RbOsC₃O₃Cl₃ (space group #14) by ML-r2SCAN -> CBM effective mass 12.6 m0
Sr₃Mg₇Ir₄(112) surface (space group #12) by ML-r2SCAN+rVV10 -> specific surface energy 1.01 J/m2
LiGaW₂O₈ (space group #13), erbium atom occupying a lithium lattice site by ML-DD-RSH-CAM (remark: further charges may be stable; 4f levels left out) -> (0/+) CTL above the VBM 5.00 eV
ZnFeGe (space group P-62m) by ML-r2SCAN -> electron-phonon resistivity at 300 K 78 uOhm cm